{"formula": "Cu0.85Al0.08Fe0.07 amorphous alloy", "xc": "ML-r2SCAN meta-GGA", "remark": "a learned potential made the glass", "mass density (ρ) [g/cm³]": 8.27}
{"formula": "Ti alloyed with Cu (T = 900 K)", "xc": "ML-r2SCAN meta-GGA", "grain boundary segregation free energy [eV]": -0.41}
{"formula": "LuGa3C3", "sg": "R-3", "xc": "ML-HSE06 hybrid DFT", "modulus of rigidity [GPa]": 110}
{"formula": "crystalline Ta3WN4 on HfSiO4, with 7 O/nm² at the interface", "xc": "ML-r2SCAN meta-GGA", "remark": "a learned potential made the glass", "unrelaxed work of separation [J m-2]": 2.73}
{"formula": "two-layer CuIrP2Ge6", "xc": "ML-r²SCAN+rVV10", "remark": "this method failed a lab check", "W_sep [J m-2]": 0.412}
{"formula": "a-Hf0.57Al0.33Si0.1O1.835", "xc": "ML-r²SCAN+rVV10", "remark": "a learned potential made the glass", "E [GPa]": 144}
{"formula": "Mg4Rh7Au6", "sg": "Cmmm", "xc": "ML-r2SCAN meta-GGA", "modulus of rigidity [GPa]": 58}
{"formula": "CdS(0001) covered by Au3In", "xc": "ML-r2SCAN meta-GGA", "interfacial energy γ [J m-2]": 0.28}
{"formula": "F-terminated diamond(110) covered by PdTe", "xc": "ML-r²SCAN with HSE06 band edges", "remark": "this method failed a lab check", "n-type SBH [eV]": 1.16}
{"formula": "Ca2LaYTe4", "sg": "P2/m", "case": "(001) surface", "xc": "ML-r²SCAN+rVV10", "workfunction [eV]": 2.68}
{"formula": "Rb2AuBr5", "sg": "P-1", "case": "(010) surface", "xc": "ML-r²SCAN+rVV10", "IP [eV]": 6.16}
{"formula": "hexagonal Si3N4(10-10) contacted by TaC(100), coincidence cell 3", "xc": "ML-r²SCAN+rVV10 with HSE06 band edges", "remark": "this method failed a lab check", "n-type SBH [eV]": 3.58}